1. Sc10Ta5C9N6 (space group Pm): ML-r2SCAN estimated band gap 0.00 eV
2. orthorhombic ordered Hg0.5Cd0.5Te (space group Cmmm): ML-r2SCAN+rVV10 estimated band gap 0.36 eV
3. monoclinic Nd2TeCl2O (space group P2_1/c): ML-r2SCAN+rVV10 (remark: 4f levels left out) estimated band gap 2.09 eV
4. trigonal Ta2Al11Zn3Rh14 (space group P-3m1): ML-rev-vdW-DF2 estimated band gap 0.00 eV
5. YMg7Zn3In2 (space group Imm2): ML-r2SCAN estimated band gap 0.00 eV
6. Co4PtIn5 (space group P4/mmm): ML-r2SCAN estimated band gap 0.00 eV
7. orthorhombic CaYSi2 (space group Amm2): ML-r2SCAN estimated band gap 0.00 eV
8. Ca12AlB7P16 (space group C2/c): ML-r2SCAN estimated band gap 1.25 eV
9. orthorhombic Sr2Ga2Se5 (space group Pna2_1): ML-r2SCAN+rVV10 estimated band gap 2.30 eV
10. Y2Al4AgGe3 (space group P-4m2): ML-r2SCAN estimated band gap 0.00 eV
11. monoclinic CaIn4 (space group C2/m): ML-r2SCAN estimated band gap 0.00 eV
12. Zr3Cd3O (space group Fd-3m): ML-r2SCAN estimated band gap 0.00 eV
13. monoclinic GaCeN2 (space group P2/m): ML-r2SCAN estimated band gap 0.08 eV
14. triclinic RbGe2Bi2 (space group P-1): ML-r2SCAN+rVV10 estimated band gap 0.00 eV
15. monoclinic Sc8CaMg2 (space group C2/m): ML-r2SCAN estimated band gap 0.00 eV
16. hexagonal Ga2Si5O13 (space group P-62c): ML-r2SCAN+rVV10 estimated band gap 5.00 eV